{"compound": "ZnCu5Si3", "space_group": "P63/mcm, hexagonal", "method": "ML-r2SCAN", "resistivity times mean free path along worst axis [×10⁻¹⁶ Ω m²]": 15.1}
{"compound": "In4Rh3Mn", "space_group": "Pmmm, orthorhombic", "method": "ML-r2SCAN", "resistivity times mean free path along worst axis [×10⁻¹⁶ Ω m²]": 25.6}
{"compound": "ordered Ga0.5Al0.5Ru", "space_group": "P4/mmm, tetragonal", "method": "ML-r2SCAN", "resistivity times mean free path along worst axis [×10⁻¹⁶ Ω m²]": 6.8}
{"compound": "IrRhV2", "space_group": "Amm2, orthorhombic", "method": "ML-r2SCAN", "resistivity times mean free path along worst axis [×10⁻¹⁶ Ω m²]": 23.6}
{"compound": "Ru5Mo6Ga10Sc9", "space_group": "I-42m, tetragonal", "method": "ML-r2SCAN", "resistivity times mean free path along worst axis [×10⁻¹⁶ Ω m²]": 52}
{"compound": "Ni2Mg3Ge7", "space_group": "Cmmm, orthorhombic", "method": "ML-r2SCAN", "resistivity times mean free path along worst axis [×10⁻¹⁶ Ω m²]": 21.5}
{"compound": "Pd4Mn3Ca", "space_group": "R-3m, rhombohedral", "method": "ML-r2SCAN", "resistivity times mean free path along worst axis [×10⁻¹⁶ Ω m²]": 27.8}
{"compound": "La3Si5Pd4W3Au2", "space_group": "Pmm2", "method": "ML-r2SCAN", "resistivity times mean free path along worst axis [×10⁻¹⁶ Ω m²]": 65}